# A fitted model's guesses for known or invented materials

compound & space group & system & functional & remark & (−/0) CTL above the VBM [eV] \\
\hline
ordered ZnTe$_{0.8}$S$_{0.2}$ & Imm2, no. 44 & C-on-S substitution (CS) & ML-r2SCAN+rVV10 with HSE06 band edges & further charges may be stable & 0.25 \\
Zn2SnO4 & Cmmm & Li on Zn's site & ML-HSE & further charges may be stable & 0.79 \\
InS$_{2}$Sc & R3m, no. 160 & Sc vacancy (VSc) & ML-HSE & further charges may be stable & 0.00 \\
ordered Cd$_{0.75}$Zn$_{0.25}$Te & P$\bar{4}$3m, no. 215 & Li-on-Cd substitution (LiCd) & ML-r2SCAN+rVV10 with HSE06 band edges & further charges may be stable & 0.07 \\